At the ML-GW (G0W0@HSE06) level, Al₄SnO₇ (aluminum tin oxide) (Pmn2₁, no. 31) shows a predicted band gap of 6.3 eV.
According to ML-HSE06 hybrid DFT, CeBiOS₂ (P4̄m2, no. 115) has a predicted band gap of 0.6 eV.
At the ML-HSE06 hybrid DFT level, La₃AlTe₆ (lanthanum aluminum telluride) (Cmc2₁, no. 36) shows a predicted band gap of 1.8 eV.
According to an ML model of an optimally tuned hybrid with spin-orbit coupling, MgZnBeO₃ (magnesium zinc beryllium oxide) (P6₃22, no. 182) has a predicted band gap of 5.8 eV.
According to ML-HSE06 hybrid DFT, Sr₁₂HfTi₂N₁₂ (strontium hafnium titanium nitride) (C2, no. 5) has a predicted band gap of 2.1 eV.
According to ML-HSE06 hybrid DFT, Ti₂Cu₃RuO₉ (titanium copper ruthenium oxide) (P4/nmm, no. 129) has a predicted band gap of 1.0 eV.
At the ML-HSE06 hybrid DFT level, C₂₄H₁₂N₂S₂ (P1̄, no. 2) shows a predicted band gap of 1.4 eV.
According to ML-HSE06 hybrid DFT, BaCdC₂O₆ (I2₁2₁2₁, no. 24) has a predicted band gap of 5.3 eV.